The numbers that follow are not calculations or measurements: all are machine-learned estimates of what the specified method would give. Some random noise has been added.

Next is a film of V(110) on LiTaO3(10-10) (lithium niobate structure) with 11.4 atoms/nm² of Ti at the interface (remark: not checked against measurements), where ML-r2SCAN puts the relaxed work of separation at about 2.53 J/m2.
Within the ML-r2SCAN approximation, the relaxed work of adhesion for a film of Pb(001) on Ti-ended 211 MAX-type Ti2AlC(0001) with a sheet density of 5.2e14 C atoms per cm² at the interface (remark: not checked against measurements) takes the value 1.7 J/m².
We report the ML-r2SCAN relaxed work of adhesion for an overlayer of W(110) on TaN-ended tungsten carbide-type TaN(10-11) with 11.1 atoms/nm² of O at the buried interface (remark: not checked against measurements) as 1.5 J/m2.
Method: ML-r2SCAN+rVV10; property: work of separation after relaxation; structure: Cu(001) on rock salt-type TiC(110) with 5.0 Si atoms per square nanometre where the two meet (remark: this method has passed no lab check, and failed one on pairs that react); value: 2.66 J/m².
With the ML-r2SCAN+rVV10 functional, the work of separation (relaxed, with the impurity staying on whichever surface gives the lower energy) for TiN(001) on Ta-ended Ta2AlC(0001) (211 MAX structure) with N at an areal density of 11.2 nm^-2 where the two meet (remark: this method has passed no lab check, and failed one on pairs that react) works out to about 0.8 J/m².
For Ta(110) deposited over a sheet density of 8.1e14 S atoms per cm² on YOF(0001) (rhombohedral oxyfluoride structure) (remark: not checked against measurements), we find the ML-r2SCAN work of separation to be about 0.0 J/m2.
Question: For the interface between W(110) and ZrO2(101) (tetragonal zirconia structure) containing 1.3e15 N atoms per square centimetre (remark: this method failed a lab check: a work of adhesion's change between two substrates), what is the relaxed work of separation in ML-r2SCAN+rVV10? Answer: about 1.28 J/m2.
The relaxed work of separation obtained with ML-r2SCAN for Al(001) on ζ-Fe2N-type Mo2C(110) with 1.3e15 atoms/cm² of Mg between them (remark: not checked against measurements) is 1.5 J/m2.
The ML-r2SCAN+rVV10 functional places the relaxed work of separation (impurity left on the energetically preferred surface) for the Cu(111)/B-ended MgB2(10-14) (aluminium diboride structure) boundary decorated with Cl at 1/4 monolayer coverage (remark: this method has passed no lab check, and failed one on pairs that react) at about 1.4 J/m2.
ML-r2SCAN | PbO(001) (litharge structure) covered first with 8.4 atoms of Si per square nanometre and then with Ru(0001) (remark: not checked against measurements) | relaxed separation work (lower of the values for leaving the impurity on the film or on the substrate) | 0.1 J/m2
Here the work of separation for a layer of Cu(001) on a substrate of calcite-type MgCO3(10-14) with 3/4 ML of B sandwiched between them (remark: not checked against measurements) is given by ML-r2SCAN as 0.3 J/m2.
If ML-r2SCAN is used for C-ended ζ-Fe2N-type W2C(110) covered first with B at 3.8 atoms per nm² and then with TiN(001) (remark: not checked against measurements), the resulting interfacial work of separation is 1.7 J/m2.
Turning to Sn(100) on TaN(11-20) (ε-TaN structure) with 6.7e14 atoms/cm² of B trapped beneath the film (remark: not checked against measurements), the ML-r2SCAN relaxed separation work amounts to 1.03 J/m².
The value we adopt for the ML-r2SCAN relaxed adhesion energy (work per area to split the interface, minimized over which surface keeps the impurity) of TiSi2(010) (C49 structure) coated with Sn(100), with 1.3e15 F atoms per square centimetre at the boundary (remark: not checked against measurements) is 0.32 J/m2.
Next is Sn(100) in contact with Co-ended FeSi-type CoSi(111) across an interface containing Cl at 1.29 monolayer coverage (remark: not checked against measurements), where ML-r2SCAN puts the relaxed adhesion energy (work per area to split the interface, minimized over which surface keeps the impurity) at about 0.6 J/m2.
The ML-r2SCAN+rVV10 number for the film-substrate work of separation (including relaxation, with the impurity remaining on the surface where it is more stable) of Ti-ended Ti2AlN(0001) (211 MAX structure) coated with Tl(0001), with C at an areal density of 8.1 nm^-2 at the boundary (remark: this method has passed no lab check, and failed one on pairs that react) is 1.6 J/m².
For the Cd(0001)/B-ended ScB2(11-21) (aluminium diboride structure) interface with S at a dose of 1.3e15 cm^-2 (remark: not checked against measurements), the ML-r2SCAN film-substrate work of separation (including relaxation, with the impurity remaining on the surface where it is more stable) is about 0.5 J/m2.
